Machine-learning estimates for possibly hypothetical materials

junction between KNbO3 and SrHfO3 on SrTiO3(001) by an ML model of a dielectric-dependent hybrid with spin–orbit coupling (remark: this method failed a lab check) → ΔEc (SrHfO3 relative to KNbO3) 3.11 eV
β-AlGaO3/β-Al0.75In0.25GaO3 on β-Al0.75In0.5Ga0.75O3(010) by an ML model of a dielectric-dependent hybrid with spin–orbit coupling (remark: this method failed a lab check) → ΔEc (β-Al0.75In0.25GaO3 relative to β-AlGaO3) -0.50 eV
AgTaO3/Sr0.5Pb0.5Hf0.75Ti0.25O3 on PbSnO3(001) by an ML model of a dielectric-dependent hybrid with spin–orbit coupling (remark: this method failed a lab check) → ΔEc (Sr0.5Pb0.5Hf0.75Ti0.25O3 relative to AgTaO3) 0.57 eV
junction between BaSnO3 and Sr0.5Pb0.5SnO3 on SrTiO3(001) by an ML model of a dielectric-dependent hybrid with spin–orbit coupling (remark: this method failed a lab check) → ΔEc (Sr0.5Pb0.5SnO3 relative to BaSnO3) 0.88 eV
junction between β-Al1.5In0.25Ga0.25O3 and β-Al0.5In0.25Ga1.25O3 on β-Ga2O3(001) by an ML model of a dielectric-dependent hybrid with spin–orbit coupling (remark: this method failed a lab check) → ΔEc (β-Al0.5In0.25Ga1.25O3 relative to β-Al1.5In0.25Ga0.25O3) -0.67 eV
junction between β-(Al0.375Ga0.625)2O3 and β-Al0.5In0.5GaO3 on β-Al0.75Ga1.25O3(−201) by an ML model of a dielectric-dependent hybrid with spin–orbit coupling (remark: this method failed a lab check) → ΔEc (β-Al0.5In0.5GaO3 relative to β-Al0.75Ga1.25O3) -0.59 eV
junction between β-(Al0.75Ga0.25)2O3 and β-(Al0.625Ga0.375)2O3 on β-Al0.5Ga1.5O3(001) by an ML model of a dielectric-dependent hybrid with spin–orbit coupling (remark: this method failed a lab check) → ΔEc (β-Al1.25Ga0.75O3 relative to β-Al1.5Ga0.5O3) -0.18 eV
junction between β-(Al0.375Ga0.625)2O3 and β-(In0.125Ga0.875)2O3 on β-AlGaO3(−201) by an ML model of a dielectric-dependent hybrid with spin–orbit coupling (remark: this method failed a lab check) → ΔEc (β-In0.25Ga1.75O3 relative to β-Al0.75Ga1.25O3) -0.73 eV